Estimated by a model fitted to DFT

estimated HSE gives As on O's site next to La on Hf's site in HfO2 in Pca21 a binding energy (isolated defects minus complex) for neutral defects of 2.38 eV. ML-r²SCAN gives migration of the Sn interstitial in 3C-SiC in F4̄3m, cubic (neutral) a migration barrier of 2.08 eV. surrogate HSE gives a Si–Se defect pair (SiAl–SeO) in α-Al₂O₃ (remark: shallow levels aren't counted) a (-2/-3) charge transition level above the VBM of 7.74 eV. estimated HSE predicts that a Sn–Be defect pair (SnZr–BeZr) in baddeleyite (ZrO₂) has a binding energy (isolated defects minus complex) for Fermi level in the middle of the gap of 0.25 eV.